Estimates for ideal, clean interfaces

Crystal & Theory & Remark & Work of separation [J m⁻²] \\
\hline
R32 Ni3Se2(10-11) on Fd-3m ZnGa2O4(100) & ML-estimated r2SCAN+rVV10 & this method failed a lab check: work of separation & 1.2 \\
Pm3̄m Ca₃PN (100) covered by P4₂/mnm zinc fluoride (100) & ML-estimated r2SCAN+rVV10 & - & 2 \\
Rh(001) on B-ended AlB2(0001) (aluminium diboride structure) & ML-estimated r2SCAN+rVV10 & this method has passed no lab check, and failed one on pairs that react & 4.6 \\
P6₂22 niobium disilicide (0001) covered by I4₁/amd yttrium disilicide (001) & ML-estimated r2SCAN+rVV10 & - & 2.6 \\